Source of all values: a machine-learned model estimating the named method's output, not calculations or measurements. Some random noise has been added.

At the ML-predicted r²SCAN level, the dopant segregation energy (positive if the dopant prefers the semiconductor interior to every interface site) for one Cr atom in an interstitial position at the junction of TiC and Si(111) (remark: an idealized interface) is about -2.18 eV.
Checked the ML-predicted r²SCAN segregation energy (best interface site versus semiconductor bulk, negative values favour pile-up) for one Zn atom in an interstitial position placed at the GdSi (FeB type)-on-Ge(001) interface (remark: an idealized interface) and got about -2.46 eV.
ML-predicted r²SCAN segregation energy (energy change on moving the dopant from inside the semiconductor to its most stable interface site) for Na at an interstitial site placed at the TaMoN (relaxed from COD 1525430)-on-Ge(001) interface (remark: an idealized interface): -2.6 eV.
Density functional theory with ML-predicted r²SCAN puts the bulk-to-interface transfer energy (dopant energy at the best interface site minus that in the semiconductor) for In on the Ge sublattice in the interfacial region of Bi/Ge(111) (remark: an idealized interface) at -0.7 eV.
The dopant segregation energy (best interface site relative to the semiconductor interior, negative if the interface is preferred) that ML-predicted r²SCAN assigns to substitutional B at the interface that SiGe(001) forms with Rh (remark: an idealized interface) is about -0.2 eV.
The ML-predicted r²SCAN value of the interface segregation energy (referenced to the dopant inside the semiconductor, negative if the best interface site attracts it) for an interface between Ni2Si and Ge(110) containing the H interstitial (remark: an idealized interface) is about -1.2 eV.
